ML estimates for materials that may not exist.

Q: What does an ML model of a learned potential give for amorphous (SiO<sub>2</sub>)<sub>0.765</sub>(Al<sub>2</sub>O<sub>3</sub>)<sub>0.21</sub>(Y<sub>2</sub>O<sub>3</sub>)<sub>0.025</sub>?
A: The ρ is 2.5 g/cm³.

Q: What does ML-r2SCAN with HSE06's shift give for amorphous Si<sub>33</sub>As<sub>25</sub>Sb<sub>27</sub>Te<sub>15</sub> (at.%) (remark: a learned potential made the glass; this method failed a lab check)?
A: The estimated Tauc gap is 0.5 eV.

Q: What does ML-DFT (r2SCAN) give for orthorhombic Sn<sub>4</sub>Pd (0 4 1) (Ccce, no. 68)?
A: The surface energy per unit area is 0.5 J/m^2.

Q: What does ML-DFT (r2SCAN) give for amorphous Ti<sub>52</sub>W<sub>48</sub> (at.%) (remark: a learned potential made the glass)?
A: The ρ is 11.3 g/cm³.

Q: What does ML-DFT (r2SCAN) give for TaSi2 on CdTe(110)?
A: The interface energy is 1.7 J/m^2.

Task: estimate the ML-DFT (r2SCAN) result for hexagonal Pb<sub>3</sub>Mg<sub>5</sub> (P6<sub>3</sub>/mcm, no. 193).
Answer: estimated band gap 0.0 eV

Task: estimate the ML-r2SCAN+rVV10 result for orthorhombic GaCa<sub>3</sub>As<sub>3</sub> (Pnma, no. 62).
Answer: isotope-pure κ<sub>ph</sub> at T = 300 K, averaged over directions (BTE, r2SCAN) 2.2 W/(m·K)

Q: What does ML-DFT (r2SCAN) give for Ta6NbNi3Au18 (P6/mmm)?
A: The bulk modulus K is 188 GPa.

Task: estimate the ML-r2SCAN+rVV10 result for amorphous Se68Ga32 oxide (remark: a learned potential made the glass).
Answer: Young's modulus of elasticity 43 GPa

Task: estimate the ML-r2SCAN+rVV10 with HSE06 band edges result for Fm-3m Cu(100) on R-3m RbSmO2(10-14) (remark: this method failed a lab check; 4f levels left out).
Answer: Schottky barrier height for electrons 1.9 eV

Q: What does ML-DFT (PBEsol) give for orthorhombic Au<sub>2</sub>PtPd<sub>4</sub>TaSb (Amm2, no. 38)?
A: The estimated band gap is 0.0 eV.

Task: estimate the ML-r2SCAN+rVV10 result for amorphous Si<sub>0.56</sub>Ti<sub>0.18</sub>Sc<sub>0.14</sub>Li<sub>0.12</sub>O<sub>1.55</sub>N<sub>0.13</sub> (remark: a learned potential made the glass).
Answer: energy of formation ΔE<sub>f</sub> -2.9 eV atom⁻¹